Learned estimates of DFT results for known or invented materials:

junction between GaAs$_{0.1875}$Sb$_{0.8125}$ and In$_{0.25}$Al$_{0.75}$As$_{0.3125}$Sb$_{0.6875}$ on a (001) Al$_{0.5625}$Ga$_{0.4375}$Sb substrate by ML-HSE06 + SOC (remark: this method failed a lab check) -> barrier height for electrons going from the first layer to the second layer 0.63 eV
junction between In$_{0.875}$Al$_{0.125}$P$_{0.625}$Sb$_{0.375}$ and In$_{0.8125}$Ga$_{0.1875}$As$_{0.375}$P$_{0.625}$ on a (001) InP substrate by ML-HSE06 + SOC (remark: this method failed a lab check) -> barrier height for electrons going from the first layer to the second layer -0.28 eV
junction between ZnS$_{0.4375}$Se$_{0.5625}$ and GaAs$_{0.8125}$P$_{0.1875}$ on a (110) MgS substrate by ML-HSE06 + SOC (remark: this method failed a lab check) -> barrier height for electrons going from the first layer to the second layer 0.07 eV
junction between Zn$_{0.125}$Cd$_{0.875}$Se and Cd$_{0.5625}$Mg$_{0.4375}$S on a (001) GaSb substrate by ML-HSE06 + SOC (remark: this method failed a lab check) -> barrier height for electrons going from the first layer to the second layer 0.57 eV
junction between ZnTe and CdS$_{0.6875}$Se$_{0.3125}$ on a (001) InP substrate by ML-HSE06 + SOC (remark: this method failed a lab check) -> barrier height for electrons going from the first layer to the second layer -1.47 eV
junction between In$_{0.3125}$Ga$_{0.6875}$P and Cd$_{0.25}$Mg$_{0.75}$S on a (001) GaAs substrate by ML-HSE06 + SOC (remark: this method failed a lab check) -> barrier height for electrons going from the first layer to the second layer -0.04 eV
junction between InP and In$_{0.1875}$Al$_{0.8125}$As on a (001) In$_{0.4375}$Ga$_{0.5625}$P substrate by ML-HSE06 + SOC (remark: this method failed a lab check) -> barrier height for electrons going from the first layer to the second layer 0.32 eV
InAs/Al0.25Ga0.75As0.8125Sb0.1875 on GaAs(001) by ML-HSE06 + SOC (remark: this method failed a lab check) -> barrier height for electrons going from the first layer to the second layer 0.83 eV
junction between InAs and GaAs on a (001) InP substrate by ML-HSE06 + SOC (remark: this method failed a lab check) -> barrier height for electrons going from the first layer to the second layer 0.38 eV
junction between Zn$_{0.375}$Cd$_{0.625}$Se and AlAs on a (001) GaP substrate by ML-HSE06 + SOC (remark: this method failed a lab check) -> barrier height for electrons going from the first layer to the second layer 0.38 eV
Cd0.6875Mg0.3125Te/CdSe0.1875Te0.8125 on CdTe(001) by ML-HSE06 + SOC (remark: this method failed a lab check) -> barrier height for electrons going from the first layer to the second layer -0.48 eV
Mg0.3125Zn0.6875O/In0.25Ga0.75N on GaN(10−10) by ML-HSE06 + SOC (remark: this method failed a lab check) -> barrier height for electrons going from the first layer to the second layer -0.65 eV
junction between In$_{0.25}$Al$_{0.5625}$Ga$_{0.1875}$As$_{0.3125}$Sb$_{0.6875}$ and InAs on a (001) InP substrate by ML-HSE06 + SOC (remark: this method failed a lab check) -> barrier height for electrons going from the first layer to the second layer -1.15 eV
Si0.5625Ge0.4375/Si0.9375Ge0.0625 on Si(110) by ML-HSE06 + SOC (remark: this method failed a lab check) -> barrier height for electrons going from the first layer to the second layer -0.08 eV
junction between In$_{0.0625}$Al$_{0.875}$Ga$_{0.0625}$As and ZnSe on a (110) GaAs substrate by ML-HSE06 + SOC (remark: this method failed a lab check) -> barrier height for electrons going from the first layer to the second layer -0.19 eV
junction between In$_{0.5625}$Al$_{0.4375}$As$_{0.4375}$P$_{0.5625}$ and In$_{0.5}$Al$_{0.5}$As$_{0.5625}$Sb$_{0.4375}$ on a (001) InP substrate by ML-HSE06 + SOC (remark: this method failed a lab check) -> barrier height for electrons going from the first layer to the second layer 0.07 eV
junction between In$_{0.4375}$Ga$_{0.5625}$P and In$_{0.1875}$Al$_{0.0625}$Ga$_{0.75}$As on a (110) Ge substrate by ML-HSE06 + SOC (remark: this method failed a lab check) -> barrier height for electrons going from the first layer to the second layer -0.28 eV
InAs0.8125P0.1875/In0.625Al0.125Ga0.25As0.0625P0.9375 on InP(001) by ML-HSE06 + SOC (remark: this method failed a lab check) -> barrier height for electrons going from the first layer to the second layer 0.58 eV
junction between In$_{0.0625}$Ga$_{0.9375}$N and Mg$_{0.25}$Zn$_{0.75}$O on a (0001) Al$_{0.6875}$Ga$_{0.3125}$N substrate by ML-HSE06 + SOC (remark: this method failed a lab check) -> barrier height for electrons going from the first layer to the second layer 0.13 eV
Al0.6875Ga0.3125As/AlAs0.875Sb0.125 on GaAs(001) by ML-HSE06 + SOC (remark: this method failed a lab check) -> barrier height for electrons going from the first layer to the second layer -0.22 eV
Si0.0625Ge0.9375/Si0.8125Ge0.1875 on Si0.59Ge0.41(001) by ML-HSE06 + SOC (remark: this method failed a lab check) -> barrier height for electrons going from the first layer to the second layer -0.46 eV
junction between In$_{0.375}$Al$_{0.625}$As$_{0.4375}$Sb$_{0.5625}$ and In$_{0.5}$Al$_{0.5}$As on a (001) InP substrate by ML-HSE06 + SOC (remark: this method failed a lab check) -> barrier height for electrons going from the first layer to the second layer -0.45 eV
AlP0.5625Sb0.4375/In0.25Al0.625Ga0.125As on GaAs(001) by ML-HSE06 + SOC (remark: this method failed a lab check) -> barrier height for electrons going from the first layer to the second layer 0.30 eV
junction between InAs and In$_{0.125}$Al$_{0.0625}$Ga$_{0.8125}$Sb on a (001) GaSb substrate by ML-HSE06 + SOC (remark: this method failed a lab check) -> barrier height for electrons going from the first layer to the second layer 0.88 eV